These calculated values have been blurred a little, so none is exact

crystal  space group  system  method  remark  result
monoclinic HfO2  -  V_Hf vacancy beside W on the Hf site  approximate HSE06  W_Hf–v_Hf(+2) can rearrange into a lower defect; the host may rearrange around W_Hf–v_Hf(+2); a lower state of W_Hf–v_Hf(+2) may be missing; W_Hf–v_Hf can rearrange into a lower defect; the host may rearrange around v_Hf(0)  binding energy (positive if they attract) (W_Hf(+2) + v_Hf(0) → W_Hf–v_Hf(+2)) -0.2 eV
crystalline InGaZnO4, with Ga and Zn ordered in rows  -  Al atom occupying a Ga site paired with N substituting for O  approximate HSE06  Al_Ga–N_O(+4) has rearranged away from the named sites; Al_Ga–N_O(+4) may not be converged; N_O(+4) may not be converged  complex binding energy, Al_Ga(0) + N_O(+4) → Al_Ga–N_O(+4) -0.17 eV
alpha-quartz SiO2  P3221  B on Si's site next to Hf on Si's site  approximate HSE06  -  fixed-charge binding energy for B_Si(0) + Hf_Si(0) → B_Si–Hf_Si(0) 0.11 eV
4H-SiC  -  substitutional B on the C site and the F interstitial side by side  approximate HSE06  -  binding energy (positive if they attract) (between neutral defects) 3.67 eV
Hf0.5Zr0.5O2 in hafnia's polar orthorhombic form, with Hf and Zr in alternate (001) planes  -  F on O's site next to interstitial H  approximate HSE06  -  ε(+2/0) − E_V 3.68 eV
α-Al2O3  -  Y on Al's site  approximate HSE06  -  thermodynamic +1/0 level above the valence band -0.17 eV